Machine-learning estimates for possibly hypothetical materials:

According to ML-r2SCAN+U, BaFeO2 (space group P3_121, No. 152) has an average electron effective mass of 0.59 m0.